Approximate values from a learned model for known or invented materials (not calculations)

ML-r2SCAN predicts that glassy W0.61Bi0.32Nb0.07O2.485 (remark: a learned potential made the glass) has a static dielectric constant of 15.8.
ML-r2SCAN gives glassy Hf0.96Al0.04O1.98 (remark: a learned potential made the glass) a static dielectric constant of 18.9.
ML-r2SCAN gives amorphous La78B22 oxynitride with 52% N (remark: a learned potential made the glass) a static dielectric constant of 26.1.
ML-r2SCAN predicts that amorphous In48Lu31Ge21 oxide (remark: a learned potential made the glass) has a static dielectric constant of 14.4.